Estimated by a model fitted to DFT

Pm-3m PbTiO3(110) on F-43m AlP(110)
functional: ML-estimated r2SCAN+rVV10
work of separation: 2.1 J/m²